formula  symmetry  theory  m_h [m_0]
Sr₂CoSbO₆  P4/mbm  ML-r2SCAN+U  1.3